Properties predicted by machine learning for materials that may not exist (not first-principles results):

| Crystal | Space group | Case | Functional | Result |
|---|---|---|---|---|
| Zn(OH)2 | P-3m1 | - | ML-r2SCAN+D4 | compression modulus 69 GPa |
| Li3Ag4Cd6Au7S20 | I-4 | neutral Ag vacancy, Ag-rich | ML-r2SCAN | defect formation energy 1.38 eV |